Estimated by a model fitted to DFT

Within ML-estimated HSE06, a N_i interstitial beside a Sc atom occupying a Hf site in monoclinic HfO2 (remark: shallow levels aren't counted) is found to have a (+2/+1) level measured from the valence band maximum of 1.41 eV.